Values estimated by a neural network for real and hypothetical materials (not first-principles results).

rhombohedral Pd<sub>3</sub>PtCu<sub>3</sub> (R-3, No. 148) / ML-r²SCAN / K: 185 GPa